Neural-network predictions (not first-principles results):

compound, space group, case, method, remark, ionization potential [eV]
(11-22)-oriented trigonal Ge1 O6 Sr1 W1 surface, P312, -, ML-r2SCAN meta-GGA, -, 7.10
CuBiS2, Pnma, (101) surface, ML-r2SCAN meta-GGA, -, 4.58
Bi2CaO4, C2/m, (001) surface, ML-r2SCAN meta-GGA, -, 5.47
Sr2SiSe4, P21/m, (10-1) surface, ML-r2SCAN meta-GGA, -, 4.44
(010)-oriented orthorhombic In1 Na1 Se2 surface, Pna21, -, ML-r2SCAN meta-GGA, -, 5.90
(100)-oriented triclinic I12 Se2 Sm6 Te1 surface, P-1, -, ML-r2SCAN+rVV10, 4f levels left out, 6.24
(100)-oriented cubic O7 Sn1 V2 surface, Pa-3, -, ML-r2SCAN meta-GGA, -, 8.81
(0001)-oriented rhombohedral Cl6 Eu1 Fr2 Rb1 surface, R-3m, -, ML-r2SCAN+rVV10, -, 5.56
(112)-oriented tetragonal Cd1 La2 Mn1 Se5 surface, I4/mcm, -, ML-r2SCAN+rVV10, -, 5.40
Cd4SSe3, I-42m, (102) surface, ML-r2SCAN meta-GGA, -, 6.04
(31-1)-oriented monoclinic Cs1 O1 Tl1 surface, C2/m, -, ML-r2SCAN meta-GGA, -, 3.13
(100)-oriented orthorhombic Cs2 Hf1 Sn1 Te4 surface, Pbcm, -, ML-r2SCAN+rVV10, -, 3.65
RbAsPo2, R-3m, (0001) surface, ML-r2SCAN+rVV10, -, 2.16
Rb5BaI7, Cmcm, (021) surface, ML-r2SCAN+rVV10, -, 5.55
(01-15)-oriented rhombohedral Fe1 O6 Sc3 surface, R3, -, ML-r2SCAN meta-GGA, -, 5.42
NaSrPSe4, P21/m, (001) surface, ML-r2SCAN+rVV10, -, 4.75
ZnGa3ON3, P1, (001) surface, ML-r2SCAN meta-GGA, -, 5.74
(40-41)-oriented rhombohedral Cl6 Gd1 Li2 Tl1 surface, R-3, -, ML-r2SCAN meta-GGA, -, 7.21
NaGeNpO5, C2/c, (110) surface, ML-r2SCAN meta-GGA, -, 5.44
(110)-oriented triclinic Al3 Cu1 Se5 surface, P1, -, ML-DFT-LDA, -, 5.72
(001)-oriented monoclinic Ba1 Na1 P1 S4 surface, P21/m, -, ML-r2SCAN+rVV10, -, 4.99
K4MgSbP, P21/m, (001) surface, ML-r2SCAN meta-GGA, -, 2.15
(01-1)-oriented triclinic Bi25 Fe1 O39 surface, P1, -, ML-r2SCAN meta-GGA, -, 4.81
(0001)-oriented trigonal Hf3 N5 Y1 surface, P-31m, -, ML-r2SCAN meta-GGA, -, 5.06
tetragonal bismuth calcium niobate (CaBi2Nb2O9), I4/mmm, (105) facet, ML-r2SCAN meta-GGA, -, 6.58
rhombohedral potassium metaphosphate (KPO3), R-3c, (10-14) facet, ML-r2SCAN+rVV10, -, 6.41
(01-11)-oriented trigonal Be2 P2 Sr1 surface, P-3m1, -, ML-r2SCAN meta-GGA, -, 3.61
(331)-oriented rock-salt magnesium telluride surface, -, -, ML-r2SCAN+rVV10, -, 5.19
TiSO4, Fmm2, (010) surface, ML-r2SCAN meta-GGA, -, 7.21
CF4, C2/c, (100) surface, ML-r2SCAN+rVV10, -, 10.09
rhombohedral thallium hexafluorogermanate (Tl2GeF6), R-3m, (01-15) facet, ML-r2SCAN meta-GGA, -, 7.93
(012)-oriented triclinic Ga6 Ni4 S5 Se7 Zn1 surface, P-1, -, ML-r2SCAN meta-GGA, -, 5.23